crystal, theory, remark, Schottky barrier to the conduction band [eV]
"Fm-3m Pt(110) contact on Pnnm RuSb₂(110), coincidence cell 2", ML-r2SCAN+rVV10 with HSE06 band edges, this method failed a lab check, -0.05